Task: estimate the ML-r2SCAN meta-GGA result for ZrRhZnGa [F-43m].
Answer: Fermi velocity v$_{F}$ (rms) 3.52 ×10⁵ m/s